# Predictions of a model fitted to DFT for known or invented materials

ML-r²SCAN gives MgFe6Ga6 in Immm, orthorhombic a plasma energy ħω_p of 3.17 eV.
ML-r²SCAN predicts that the (001) facet of Mg2CuSb3 in P-4m2, tetragonal has an E_surf of 0.43 J/m2.
ML-r²SCAN predicts that the (131) facet of Mo2Cr3B2 in C2/m, monoclinic has a hydrogen adsorption energy calculated with the r²SCAN functional of -1.09 eV.
ML-r2SCAN+rVV10 predicts that a neutral O vacancy in Ra3TeO6 in P21/c (O-rich) has a defect formation energy of 3.57 eV.
ML-r2SCAN+U and HSE06 gives KCoPO4·H2O in Pc, monoclinic a static relative permittivity of 6.9.
ML-HSE gives a-Ga12Ge11Se10Te67 (remark: a learned potential made the glass) an estimated bandgap without tail states of 1.33 eV.
ML-r²SCAN gives the point defect V(N)^{0} in CdAl2SnN4 in Pc, monoclinic (N-rich) a defect formation energy of 2.64 eV.
ML-r²SCAN gives the (10-10) facet of La3MgAlS7 in P63, hexagonal an E_surf of 0.71 J/m2.